LaCuTe2 (space group P2/m) | ML-r2SCAN+rVV10 | ΔHf: -1.13 eV per atom
triclinic CdIn3AsSe4 (space group P1, No. 1) | ML-r2SCAN+rVV10 | ΔHf: -0.62 eV per atom